Machine-learning estimates, not calculations

C2/m CuAl(001) on F-43m TiPtGe(100) by ML-predicted r2SCAN+rVV10 (remark: this method failed a lab check: work of separation) => work of separation 3.13 J/m2
Im-3m Mo(100) on a P4/mmm MnIr(112) substrate by ML-predicted r2SCAN+rVV10 => work of separation 4.58 J/m2
Pm-3m CsBr(110) on Pnma YCrO3(100) by ML-predicted r2SCAN+rVV10 => work of separation 0.59 J/m2
P63/mmc Hf(0001) on a P-3m1 MgBr2(0001) substrate by ML-predicted r2SCAN+rVV10 (remark: this method failed a lab check: work of separation) => work of separation 0.29 J/m2
R-3m MgB9N(0001) on a Fd-3m Si(100) substrate by ML-predicted r2SCAN+rVV10 => work of separation 2.52 J/m2
P4/nmm PaAs2(001) on a P63/mmc PtSb(10-10) substrate by ML-predicted r2SCAN+rVV10 => work of separation 0.77 J/m2
P63/mmc AlTi4N3(0001) on a F-43m GaAs(111)B substrate by ML-predicted r2SCAN+rVV10 (remark: this method failed a lab check: work of separation) => work of separation 3.65 J/m2
P63/mcm Zr5Si3(10-10) on R-3c Ti2O3(01-12) by ML-predicted r2SCAN+rVV10 => work of separation 2.66 J/m2
Pm-3m BaMoO3(110) on a Pnnm FeAs2(010) substrate by ML-predicted r2SCAN+rVV10 (remark: this method failed a lab check: work of separation) => work of separation 0.96 J/m2
Pm-3m YbPd(110) on an Immm Rb2PtS2(001) substrate by ML-predicted r2SCAN+rVV10 (remark: this method failed a lab check: work of separation) => work of separation 0.86 J/m2
I4/mcm W5Si3(100) on a P213 PtAl(100) substrate by ML-predicted r2SCAN+rVV10 => work of separation 3.11 J/m2
R-3m Sb(01-15) on a Pm-3m YZn(111) substrate by ML-predicted r2SCAN+rVV10 => work of separation 2.51 J/m2
P63/mmc Mg(10-10) on a P42/nmc Nb4O5(101) substrate by ML-predicted r2SCAN+rVV10 => work of separation 1.94 J/m2
Fm-3m Ag(110) on a Fm-3m RbCl(100) substrate by ML-predicted r2SCAN+rVV10 (remark: this method failed a lab check: work of separation) => work of separation 0.35 J/m2
P63/mmc WSe2(0001) on a 4H SiC(10-10) substrate by ML-predicted r2SCAN+rVV10 => work of separation 0.51 J/m2
I-42m Cu2ZnGeS4(001) on I-42m Cu2WS4(001) by ML-predicted r2SCAN+rVV10 => work of separation 0.6 J/m2